Machine-learning estimates, not calculations

monoclinic HfO2, V_Hf-Cu_i pair by ML-estimated HSE06 => binding energy of the pair in charge state -2 4.4 eV
theta-Al2O3 (C2/m), Cl atom occupying an O site paired with Mg at an Al site by estimated HSE06 => pair binding energy for a Fermi level at mid-gap 0.95 eV
4H-SiC, one Pd atom in place of a host C atom immediately neighbouring a single Ga atom replacing Si by ML-HSE06 => binding energy of the pair in charge state +2 1.82 eV
α-quartz SiO2, Sb at a Si site next to interstitial K by ML-HSE06 (remark: shallow levels aren't counted) => transition level above valence band (+2/0) 3.42 eV
monoclinic ZrO2, complex of W occupying one Zr site and Mo occupying one Zr site at nearest-neighbour separation by ML-HSE06 (remark: shallow levels aren't counted) => (-1/-2) level measured from the valence band maximum 4.87 eV
c-Si, nearest-neighbour configuration of the Co interstitial and Pd at a site normally held by Si by ML-predicted HSE06 (remark: shallow levels aren't counted) => transition level below conduction band (0/-1) 0.25 eV